{"formula": "CaSc2S4 (calcium scandium sulfide)", "sg": "Pnma", "case": "substitutional F on the S site (F_{S})", "xc": "ML-r2SCAN with HSE06 band edges", "remark": "further charges may be stable", "transition level above valence band (+1/0) [eV]": 2.25}